ML-r2SCAN predicts that amorphous SiO2/HfO2 with an oxide layer of 75% Ge and 25% Ac (remark: a learned potential made the glass; this method failed a lab check; the HfO2 is largely crystalline) has a threshold voltage shift ΔV<sub>th</sub> of -0.25 V.
ML-r2SCAN gives a-SiO<sub>2</sub>/(Ga,Sm)O<sub>x</sub>/a-HfO<sub>2</sub> (Ga:Sm = 50:50 in the interlayer) (remark: a learned potential made the glass; this method failed a lab check; the HfO2 is largely crystalline) a threshold voltage shift ΔV<sub>th</sub> of -0.25 V.